Within ML-PBE0, CaYCrNbO6 (Pc) is found to have a static dielectric constant κ of 22.
Within ML-r²SCAN+rVV10, Mo at infinite dilution in tin (C2/m, No. 12) is found to have an E_sol relative to the pure solute element of 2.5 eV.
K2Rb4BaU3O13 (Im-3m) was studied in ML-r2SCAN, where its effective hole mass equals 2.5 mₑ.
FePt (101) deposited on InGaN2 (010) [wurtzite (10-10)] was studied in ML-r²SCAN+rVV10 with HSE06 band edges (remark: this method failed a lab check), where its electron Schottky barrier equals 0.2 eV.
Si0.48Sr0.36Mg0.16O1.48 glass was studied in an ML model of a learned potential, where its mass density (ρ) equals 3.3 g/cm^3.
Within ML-r²SCAN with HSE06's shift, Ti0.41Hf0.42W0.17O2.17 glass (remark: a learned potential made the glass; this method failed a lab check) is found to have a predicted Tauc gap of 4.1 eV.
Within ML-r2SCAN, Sr2HfPd4S7 (P4bm, No. 100) is found to have a predicted electronic band gap of 0.0 eV.
Within ML-r2SCAN, Mn5Sn6 (P6122, No. 178) is found to have a predicted electronic band gap of 0.0 eV.
LiAl4BiSe8 (R3m) was studied in ML-r²SCAN+rVV10 (remark: without LO-TO splitting), where its ω_max(Γ) equals 396 cm^-1.
Within ML-HSE06, smirnite (Bi2O2(TeO3)) is found to have an ion-clamped dielectric constant of 4.9.
The (100) surface of Hg5Te4Se (I-4) was studied in ML-r²SCAN+rVV10, where its E_vac − E_F equals 4.9 eV.
Na43S23Sb17Te17 glass was studied in ML-r²SCAN with HSE06's shift (remark: a learned potential made the glass; this method failed a lab check), where its predicted Tauc gap equals 1.5 eV.
Within ML-r2SCAN, palladium monosilicide (Pnma, No. 62) is found to have a resistivity ρ at 300 K of 14 uOhm cm.
Li2Pb2US6 (C2/m, No. 12) was studied in ML-r2SCAN, where its predicted electronic band gap equals 1.0 eV.
Within ML-r²SCAN+rVV10, single-layer MoS2 on a HfN (100) electrode is found to have a W_ad (unrelaxed) of 1.5 J/m2.
Within ML-r2SCAN, K2TlInO4 (R-3m, No. 166) is found to have an effective hole mass of 2.9 mₑ.
Within ML-r2SCAN, Bi2Si4O11 (P4132) is found to have an effective hole mass of 7 mₑ.
Within ML-r2SCAN, the LuPb/a-HfO2 interface (remark: a learned potential made the glass; this method failed a lab check) is found to have an effective workfunction Φ_eff of 3.3 eV.
Within ML-r2SCAN, the (100) surface plane of ZnScAlO4 (P2/m, No. 10) is found to have a surface energy σ of 0.6 J/m2.
Within ML-r2SCAN, Fe13H11N14Sn62 glass (density 2.253 g/cm³) (remark: a learned potential made the glass) is found to have a static dielectric constant ε_0 of 23.
Within ML-r²SCAN with HSE06 band edges, Ba(As) in BaMn2AsP (I4mm, No. 107) (at the allowed chemical potentials that minimize its formation energy) (remark: further charges may be stable) is found to have a defect formation energy at mid-gap of 3.6 eV.
a Ge/InP heterostructure, (001) orientation, at the in-plane lattice constant of In0.875Al0.125As was studied in ML-HSE06 + spin-orbit coupling (remark: this method failed a lab check), where its valence-band edge of Ge above that of InP equals 1.0 eV.
Within ML-r²SCAN+rVV10, Al2HfS5 (I41/amd, No. 141) is found to have a predicted electronic band gap of 1.2 eV.
Within ML-HSE06, a vanadium-on-Cd substitution in ordered CdTe0.75Se0.25 (P-43m, No. 215) (remark: further charges may be stable) is found to have a transition level ε(1+/0) measured from the VBM of 0.7 eV.